Rough figures, taken from calculations and perturbed at random

We ran approximate HSE06 on Sr on Hf's site next to Ta on Hf's site in monoclinic HfO2 in P21/c (remark: the host may rearrange around Sr_Hf–Ta_Hf(+1); the host may rearrange around Sr_Hf(0)) and found that its binding energy (positive if they attract) (Sr_Hf(0) + Ta_Hf(+1) → Sr_Hf–Ta_Hf(+1)) is -0.02 eV.